A fitted model's guesses for real and hypothetical materials (not first-principles results).

At the ML-r²SCAN level, amorphous Fe61B28Co11 (remark: a learned potential made the glass) shows a mass per unit volume of 7.34 g/cm^3. According to ML-r2SCAN+rVV10, amorphous As0.26In0.26Ge0.25S0.23 (remark: a learned potential made the glass) has a mass per unit volume of 5.14 g/cm^3. At the ML-r2SCAN+rVV10 level, amorphous Zn61Si25Al14 oxide (remark: a learned potential made the glass) shows a mass per unit volume of 4.19 g/cm^3. According to ML-r2SCAN+rVV10, amorphous ZrHfGeOx (Zr:Hf:Ge = 46:32:22) (remark: a learned potential made the glass) has a mass per unit volume of 6.49 g/cm^3.